Estimates, from a fitted model

Table. ML-estimated band gap [electronvolts].
Rb2Dy4Cu4S9 | 2.00
Hg4S3 | 1.66
Mo$_{4}$Fe$_{3}$Ca$_{6}$Cs$_{2}$O$_{22}$ | 1.73
MoBaSe$_{4}$ | 1.42
MnTbN$_{3}$ | 1.03
Sr$_{3}$Gd$_{2}$P$_{4}$S$_{16}$ | 3.26
AgNa$_{2}$SbBr$_{6}$ | 2.52
SnMgAs$_{2}$ (I$\bar{4}$2d) | 1.12
K3W2NO7 | 3.90
ZnCu$_{2}$S$_{1.1}$Se$_{2.9}$Sn | 1.17
TiCa$_{2}$O$_{3}$F$_{2}$ (P4/nmm) | 3.48
K$_{0.45}$Na$_{0.55}$Se$_{2}$P | 2.13
Cs$_{6}$Ta$_{1.01}$Nb$_{2.99}$S$_{25}$ | 1.91
Hf$_{0.2}$Zr$_{0.8}$O$_{2}$ | 5.15
Al$_{0.9}$In$_{0.1}$N | 4.96
CrF$_{9}$Sc$_{2}$ | 5.08